Estimated by a model fitted to DFT

Pa-3 MgSe2(110) on Fddd BaAu2P4(001) | estimated r2SCAN+rVV10 | interfacial work of separation 1 J m-2
TaN(101̄1) (P6̄m2)/Co₂MnSi(110) | estimated r2SCAN+rVV10 | interfacial work of separation 4.21 J m-2